Machine-learning estimates, not calculations

cubic La(111)/trigonal Li2CeP2(10-11) by surrogate r2SCAN+rVV10 (remark: this method failed a lab check: work of separation) -> interface separation energy 1.9 J/m²
hexagonal Zn(0001)/rhombohedral RbHoO2(0001) by surrogate r2SCAN+rVV10 (remark: this method failed a lab check: work of separation) -> interface separation energy 0.36 J/m²
Cmcm HfSi2(021) on Pnma SrNbO3(100) by surrogate r2SCAN+rVV10 -> interface separation energy 2.13 J/m²
cubic C(110)/triclinic Nb2Se9(001) by surrogate r2SCAN+rVV10 -> interface separation energy 0.98 J/m²
L12 ScRh3(100)/hexagonal Hf5Si3(10-10) by surrogate r2SCAN+rVV10 -> interface separation energy 5.82 J/m²
tetragonal Hf2Si(211)/3C-Ag(100) by surrogate r2SCAN+rVV10 -> interface separation energy 2.64 J/m²
cubic RuSi(100)/tetragonal ThOTe(001) by surrogate r2SCAN+rVV10 -> interface separation energy 0.87 J/m²
Fm-3m Ir(110) on Pnma SrIn2O4(001) by surrogate r2SCAN+rVV10 (remark: this method failed a lab check: work of separation) -> interface separation energy 2.13 J/m²